Neural-network predictions for known or invented materials.

[an ML model of a dielectric-dependent hybrid+SOC] junction between YAl₀.₅In₀.₅O₃ and LaScO₃, coherently strained to (001)-oriented Ba₀.₅Pb₀.₅SnO₃ (remark: this method failed a lab check): hole barrier from the first layer into the second = -0.1 eV
[an ML model of a dielectric-dependent hybrid+SOC] junction between β-Al₁.₅In₀.₂₅Ga₀.₂₅O₃ and β-AlGaO₃, coherently strained to (010)-oriented β-Al₀.₇₅Ga₁.₂₅O₃ (remark: this method failed a lab check): hole barrier from the first layer into the second = -0.2 eV
[an ML model of a dielectric-dependent hybrid+SOC] KNbO3/Ba0.5Ca0.5Zr0.25Hf0.75O3 on La0.5Y0.5ScO3(001) (remark: this method failed a lab check): hole barrier from the first layer into the second = 0.5 eV
[an ML model of a dielectric-dependent hybrid+SOC] Ba0.5Pb0.5TiO3/KTaO3 on KTaO3(001) (remark: this method failed a lab check): hole barrier from the first layer into the second = 0.9 eV
[an ML model of a dielectric-dependent hybrid+SOC] junction between β-AlIn₀.₅Ga₀.₅O₃ and β-Al₀.₇₅Ga₁.₂₅O₃, coherently strained to (001)-oriented β-Al₀.₇₅In₀.₂₅GaO₃ (remark: this method failed a lab check): hole barrier from the first layer into the second = 0.1 eV
[an ML model of a dielectric-dependent hybrid+SOC] junction between KTa₀.₇₅Nb₀.₂₅O₃ and SrSnO₃, coherently strained to (001)-oriented GdScO₃ (remark: this method failed a lab check): hole barrier from the first layer into the second = 0.5 eV
[an ML model of a dielectric-dependent hybrid+SOC] junction between CaHfO₃ and SrSn₀.₅Ti₀.₅O₃, coherently strained to (001)-oriented BiAl₀.₂₅Sc₀.₇₅O₃ (remark: this method failed a lab check): hole barrier from the first layer into the second = 0.0 eV
[an ML model of a dielectric-dependent hybrid+SOC] junction between PbTiO₃ and Ba₀.₅Sr₀.₅TiO₃, coherently strained to (001)-oriented LaAl₀.₅Ga₀.₅O₃ (remark: this method failed a lab check): hole barrier from the first layer into the second = 1.0 eV
[an ML model of a dielectric-dependent hybrid+SOC] junction between β-Al₀.₇₅Ga₁.₂₅O₃ and β-Al₀.₇₅In₀.₂₅GaO₃, coherently strained to (2̄01)-oriented β-Al₀.₂₅In₀.₂₅Ga₁.₅O₃ (remark: this method failed a lab check): hole barrier from the first layer into the second = -0.1 eV
[an ML model of a dielectric-dependent hybrid+SOC] junction between β-Al₀.₇₅Ga₁.₂₅O₃ and β-Al₀.₂₅In₀.₅Ga₁.₂₅O₃, coherently strained to (2̄01)-oriented β-Ga₂O₃ (remark: this method failed a lab check): hole barrier from the first layer into the second = -0.5 eV
[an ML model of a dielectric-dependent hybrid+SOC] junction between LaScO₃ and KTaO₃, coherently strained to (001)-oriented NaNbO₃ (remark: this method failed a lab check): hole barrier from the first layer into the second = 0.3 eV
[an ML model of a dielectric-dependent hybrid+SOC] β-Al1.5Ga0.5O3/β-Al0.5In0.25Ga1.25O3 on β-AlIn0.25Ga0.75O3(−201) (remark: this method failed a lab check): hole barrier from the first layer into the second = -0.5 eV